| Compound | Symmetry | System | Theory | Remark | Result |
|---|---|---|---|---|---|
| Sr$_{2}$SmBa$_{2}$TaO$_{8}$ | P4/mmm | - | ML-r2SCAN and HSE06 | - | ion-clamped dielectric constant 3.8 |
| SrO (100)/BaSnO$_{3}$ (110) heterojunction | - | - | ML-r2SCAN+rVV10 with HSE06 band edges | - | hole barrier from SrO into BaSnO$_{3}$ 1.8 eV |
| Si/Si$_{1-x}$Ge$_{x}$ (x = 0.21875) heterojunction, coherently strained to (001)-oriented Si$_{0.875}$Sn$_{0.125}$ | - | - | ML-HSE06+SOC | this method failed a lab check | electron barrier from Si into Si$_{0.78125}$Ge$_{0.21875}$ 0.2 eV |
| ZnO (000$\bar{1}$) covered by Zr$_{3}$In | - | - | ML-r2SCAN with HSE06 band edges | this method failed a lab check | electron barrier height -0.1 eV |
| AgPt$_{2}$S$_{3}$ | P4$_{2}$/mmc | (211)-oriented surface | ML-DFT-r2SCAN | - | surface formation energy 0.7 J m-2 |
| 2L-Ca$_{3}$Cu$_{2}$O$_{4}$I$_{2}$ | - | - | ML-r2SCAN+rVV10 | this method failed a lab check | work of adhesion (W$_{ad}$) 0.28 J m-2 |
| CrV$_{5}$F$_{24}$ | P2 | - | ML-r2SCAN+rVV10 | - | effective mass of holes 25 m_0 |
| Zr$_{3}$Ni$_{3}$Ga | Fd$\bar{3}$m | - | ML-DFT-r2SCAN | without LO-TO splitting | maximum zone-center phonon frequency (no LO-TO splitting) 268 1/cm |
| WO$_{2}$Cl$_{2}$ | Pmc2$_{1}$ | S$_{\mathrm{Cl}}$ | ML-DFT-HSE06 | further charges may be stable | ε(0/1+) − E$_{v}$ 2.0 eV |
| Al$_{x}$Ga$_{1-x}$N (x = 0.375)/In$_{0.0625}$Al$_{0.1875}$Ga$_{0.75}$N heterojunction, coherently strained to (10$\bar{1}$0)-oriented GaN | - | - | ML-HSE06+SOC | this method failed a lab check | hole barrier from Al$_{0.375}$Ga$_{0.625}$N into In$_{0.0625}$Al$_{0.1875}$Ga$_{0.75}$N -0.2 eV |
| FrMnAlF$_{6}$ | Imma | - | ML-r2SCAN+U | - | CBM effective mass 0.5 m_0 |
| film of MgAl$_{2}$O$_{4}$ (110) on GdTaO$_{4}$ (001) | - | - | ML-r2SCAN+rVV10 | this method failed a lab check | ideal work of separation (W$_{sep}$) 2.2 J m-2 |
| Na$_{4}$BeP$_{2}$ | P3m1 | - | ML-r2SCAN+rVV10 | - | effective mass of holes 1.3 m_0 |
| Ni$_{4}$CuO$_{3}$ | I4/mmm | - | ML-DFT-r2SCAN | - | compression modulus 180 GPa |
| amorphous Te48Sc42Ti10 oxide | - | - | ML-DFT-r2SCAN | a learned potential made the glass | predicted E$_{gap}$ (incl. tail states) 2.7 eV |
| W | Im-3m | dilute S solute | ML-DFT-r2SCAN | - | E$_{sol}$ relative to the pure solute element 2.8 eV |